CaSiAs₂ (Pnma) / ML-r²SCAN+rVV10 / G-modulus 26.2 GPa
junction between InGaAs (81.25% In) and InAs grown on AlP₀.₆₂₅Sb₀.₃₇₅(110) / ML-HSE06 + SOC (remark: this method failed a lab check) / VBO (first layer relative to the second layer) -0.07 eV
Y₂Pu₃Be₃₉ZnAg₃ (I4mm) / ML-PBEsol / electron-phonon resistivity at 300 K 57 micro-ohm cm
CaBi₂O₄(121) slab (Imma) / ML-r²SCAN / ionisation energy 4.41 eV
Hf₃AlV₃ZnC₄ (P6₃/mmc) / ML-r²SCAN (remark: without LO-TO splitting) / top zone-centre optical mode 698 cm-1
a-Sr-Al-Si-O (cation ratio Sr:Al:Si = 43:36:21) / an ML model of a learned potential / mass density ρ_m 3.52 g/cm³
W3Ti on amorphous HfO2 / ML-r²SCAN (remark: a learned potential made the glass; this method failed a lab check) / Φ_m,eff 3.74 eV
Cu(111) on BaO-ended BaTiO3(001) (cubic perovskite structure) / ML-r²SCAN+rVV10 with HSE06 band edges / n-type Schottky barrier 2.33 eV
junction between HgMgSe (31.25% Hg) and In₀.₆₈₇₅Al₀.₀₆₂₅Ga₀.₂₅As₀.₇₅Sb₀.₂₅ grown on InP(110) / ML-HSE06 + SOC (remark: this method failed a lab check) / CBO (second layer relative to the first layer) -0.14 eV
CaSeO3 (P21/m) / ML-r²SCAN / static ε_r 10.7
amorphous Zr90Hf10 oxide / ML-r²SCAN+rVV10 (remark: a learned potential made the glass) / material density 5.93 g/cm³
Y₂Pd₂O₅ (P4₂/m) / ML-r²SCAN (remark: without LO-TO splitting) / top zone-centre optical mode 613 cm-1